Q: What does ML-r²SCAN give for the Nb3Mo/a-Al2O3 interface, with 4.5 O/nm² at the interface (remark: a learned potential made the glass)?
A: The unrelaxed interfacial separation energy per unit area is 2.4 J/m².

Task: estimate the ML-HSE06 result for the (21-1) surface plane of CsBeVS3 [#12] (from the bulk band edges).
Answer: valence band maximum below the vacuum level 5.0 eV

Task: estimate the ML-r2SCAN with HSE06 band edges result for substitutional sodium on the oxygen site (Na_O) in CaIn10O16 [#160] (remark: further charges may be stable).
Answer: acceptor ionization energy (0/−) 2.8 eV

Q: What does ML-r²SCAN give for Hf2Sc4Ti6Co2Rh7 [Cm]?
A: The bulk modulus B is 151 GPa.

Q: What does ML-r2SCAN+rVV10 give for Ta (110) deposited on SnO (001) (remark: this method failed a lab check)?
A: The separation work is 1.7 J/m².

Task: estimate the ML-r2SCAN with HSE06 band edges result for substitutional niobium on the thorium site (Nb_Th) in Cu2ThTe2S [#12] (remark: further charges may be stable).
Answer: E(+/0) - E_VBM 0.3 eV

Task: estimate the ML-r²SCAN result for the (150) surface of BaLa5Ag6 [Cmmm].
Answer: WF 2.7 eV

Task: estimate the ML-r²SCAN result for ZnCu3SeO6 [#123].
Answer: average linear thermal expansivity at T = 300 K 10 ppm/K

Task: estimate the ML-r²SCAN result for the (0001) surface plane of SrLa2Ir9 [#166].
Answer: carbon adsorption energy calculated with the r²SCAN functional 1.3 eV

Q: What does ML-r2SCAN+U give for IrCrO3 [#1]?
A: The hole mass is 3.1 m0.

Q: What does ML-r²SCAN give for Cu3SrTa4O12 [#229]?
A: The bulk modulus B is 229 GPa.

Q: What does ML-r²SCAN give for amorphous SiO2/HfO2 with a mixed-oxide dipole layer (75% Yb, 25% Zr) (remark: a learned potential made the glass; this method failed a lab check; the HfO2 is largely crystalline)?
A: The threshold voltage shift is -0.20 V.